Formula	Theory	Remark	Tensile modulus [GPa]
melt-quenched amorphous silicon yttrium zirconium oxynitride (Si0.71Y0.22Zr0.07O0.598N0.861)	ML-r2SCAN+rVV10	a learned potential made the glass	151
amorphous C72Ge28 at 3.468 g/cm³	ML-r2SCAN+rVV10	a learned potential made the glass	465
melt-quenched amorphous C0.78Al0.15Si0.07 (ρ = 3.046 g/cm³)	ML-r2SCAN+rVV10	a learned potential made the glass	431
amorphous Al74Mg26 oxynitride with 25% N	ML-r2SCAN+rVV10	a learned potential made the glass	161
melt-quenched amorphous Al0.57Hf0.23Si0.2O1.72	ML-r2SCAN+rVV10	a learned potential made the glass	131
melt-quenched amorphous Ge0.72Sb0.15Ta0.13	ML-r2SCAN+rVV10	a learned potential made the glass	71
melt-quenched amorphous Ti0.82P0.11Ta0.07O2.09	ML-r2SCAN+rVV10	a learned potential made the glass	105
a-Ti0.65Al0.35	ML-DFT (r2SCAN)	a learned potential made the glass; the modulus is about 15% above a fully relaxed glass's	117